compound & functional & remark & formation energy per atom [eV per atom] \\
\hline
amorphous Hf50Ta35Ti15 oxide & ML-r2SCAN+rVV10 & a learned potential made the glass & -3.41 \\
amorphous Fe46Co32Ta14B8 & ML-r2SCAN & a learned potential made the glass & 0.06 \\
SiTeSe glass (atomic ratio Si:Te:Se = 31:34:35) & ML-r2SCAN+rVV10 & a learned potential made the glass & -0.18 \\
amorphous Sn14Sb16Se64S6 & ML-r2SCAN+rVV10 & a learned potential made the glass & -0.17 \\